Properties predicted by machine learning for possibly hypothetical materials

Task: estimate the ML-r²SCAN with HSE06 band edges result for nickel replacing indium in silver bismuth indium sulfide (AgBi₂InS₅) in Cmc2₁, orthorhombic (remark: further charges may be stable).
Answer: donor level (+/0) below E_c 1.81 eV

Task: estimate the ML-r²SCAN+rVV10 with HSE06 band edges result for aluminum replacing magnesium in magnesium mercury sulfide (MgHg₂S₃) in Imm2, orthorhombic (remark: further charges may be stable).
Answer: donor level (+/0) below E_c 0.01 eV

Q: What does ML-HSE06 give for chlorine replacing sulfur in HfOS in P2₁3, cubic (remark: further charges may be stable)?
A: The donor level (+/0) below E_c is 0.06 eV.

Q: What does ML-HSE06 give for interstitial hydrogen in Rh₂O₃(II) (remark: further charges may be stable)?
A: The donor level (+/0) below E_c is 0.33 eV.